{"formula": "a-Ir0.5Si0.5O1.45N0.36/4H-SiC gate stack", "xc": "ML-r²SCAN with hybrid band edges", "remark": "a learned potential made the glass; this method failed a lab check", "electron tunneling barrier [eV]": 0.94}
{"formula": "a-Si0.7Zr0.3O1.45N0.36/Si3Ge gate stack", "xc": "ML-r²SCAN with hybrid band edges", "remark": "a learned potential made the glass; this method failed a lab check", "electron tunneling barrier [eV]": 2.04}
{"formula": "a-Ta0.9Tb0.1O2.4/Si gate stack", "xc": "ML-r²SCAN with hybrid band edges", "remark": "a learned potential made the glass; this method failed a lab check; 4f levels left out", "electron tunneling barrier [eV]": 0.69}
{"formula": "a-B0.8Nb0.2O1.7/4H-SiC gate stack", "xc": "ML-r²SCAN with hybrid band edges", "remark": "a learned potential made the glass; this method failed a lab check", "electron tunneling barrier [eV]": 1.07}
{"formula": "a-Ga0.7Si0.3O0.37N0.86/SiGe gate stack", "xc": "ML-r²SCAN with hybrid band edges", "remark": "a learned potential made the glass; this method failed a lab check", "electron tunneling barrier [eV]": 0.49}
{"formula": "amorphous ZrO2 on Si3Ge", "xc": "ML-r²SCAN with hybrid band edges", "remark": "a learned potential made the glass; this method failed a lab check", "electron tunneling barrier [eV]": 1.32}
{"formula": "amorphous Al0.8Sm0.2O1.5 on 4H-SiC", "xc": "ML-r²SCAN with hybrid band edges", "remark": "a learned potential made the glass; this method failed a lab check; 4f levels left out", "electron tunneling barrier [eV]": 0.93}
{"formula": "a-Pr0.6Nb0.4O1.9/4H-SiC gate stack", "xc": "ML-r²SCAN with hybrid band edges", "remark": "a learned potential made the glass; this method failed a lab check; 4f levels left out", "electron tunneling barrier [eV]": -0.08}
{"formula": "amorphous Si0.6Be0.4O0.97N0.42 on GaN", "xc": "ML-r²SCAN with hybrid band edges", "remark": "a learned potential made the glass; this method failed a lab check", "electron tunneling barrier [eV]": 3.40}
{"formula": "a-Y0.6Ti0.4O1.7/GaN gate stack", "xc": "ML-r²SCAN with hybrid band edges", "remark": "a learned potential made the glass; this method failed a lab check", "electron tunneling barrier [eV]": 1.19}
{"formula": "amorphous Ti0.7Ta0.3O2.15 on Si", "xc": "ML-r²SCAN with hybrid band edges", "remark": "a learned potential made the glass; this method failed a lab check", "electron tunneling barrier [eV]": 0.24}
{"formula": "a-Ta0.8Si0.2O2.06N0.23/InAs gate stack", "xc": "ML-r²SCAN with hybrid band edges", "remark": "a learned potential made the glass; this method failed a lab check", "electron tunneling barrier [eV]": 2.55}
{"formula": "amorphous Be0.9Ti0.1O1.1 on Si3Ge", "xc": "ML-r²SCAN with hybrid band edges", "remark": "a learned potential made the glass; this method failed a lab check", "electron tunneling barrier [eV]": 1.90}
{"formula": "a-Lu2S3/ML MoS2 gate stack", "xc": "ML-r²SCAN with hybrid band edges", "remark": "a learned potential made the glass; this method failed a lab check", "electron tunneling barrier [eV]": 2.04}
{"formula": "a-B0.5Ti0.5O1.07N0.46/4H-SiC gate stack", "xc": "ML-r²SCAN with hybrid band edges", "remark": "a learned potential made the glass; this method failed a lab check", "electron tunneling barrier [eV]": -0.03}
{"formula": "a-Hf0.6Ti0.4O2/Ge gate stack", "xc": "ML-r²SCAN with hybrid band edges", "remark": "a learned potential made the glass; this method failed a lab check", "electron tunneling barrier [eV]": 1.80}